Estimated by a model fitted to DFT

Crystal, Method, Remark, Result
beryllium(0001)/osmium dioxide (101) (rutile structure) stack, estimated r²SCAN+rVV10, "this method has passed no lab check, and failed one on pairs that react", interface separation energy 3.8 J/m2
rhombohedral CaPdF6(11-20)/trigonal CaMg2As2(0001), estimated r²SCAN+rVV10, -, work of separation per unit area 2.6 J/m2
cubic LuMg(100)/cubic cadmium fluoride (110), estimated r²SCAN+rVV10, this method failed a lab check: work of separation, work of separation per unit area 3.9 J/m2
tetragonal tantalum dioxide (101)/hexagonal gallium nitride (11-20), estimated r²SCAN+rVV10, this method failed a lab check: work of separation, work of separation per unit area 2.5 J/m2
cubic yttrium dihydride (111)/cubic rubidium hexachloroplumbate (111), estimated r²SCAN+rVV10, this method failed a lab check: work of separation, work of separation per unit area 2.5 J/m2
CuZn(110)/dimolybdenum boride (101) (CuAl2 structure) stack, estimated r²SCAN+rVV10, "this method has passed no lab check, and failed one on pairs that react", interface separation energy 3.5 J/m2
CsCl-type TbZn(110)/hexagonal pentatitanium trisilicide (10-10), estimated r²SCAN+rVV10, -, work of separation per unit area 3.1 J/m2
orthorhombic V3B4(001)/B2 VTc(111), estimated r²SCAN+rVV10, -, work of separation per unit area 5.1 J/m2
tetragonal zirconium trialuminide (001)/fluorite-type mercuric fluoride (100), estimated r²SCAN+rVV10, this method failed a lab check: work of separation, work of separation per unit area 3.9 J/m2
orthorhombic Ca3GeO(110)/4H-CdBr2(0001) [4H polytype], estimated r²SCAN+rVV10, -, work of separation per unit area 0.6 J/m2
tetragonal tungsten disilicide (001)/orthorhombic platinum digermanide (010), estimated r²SCAN+rVV10, -, work of separation per unit area 2.3 J/m2
Cmcm ZrSi(001) on Cmcm VB(001), estimated r²SCAN+rVV10, -, work of separation per unit area 3.7 J/m2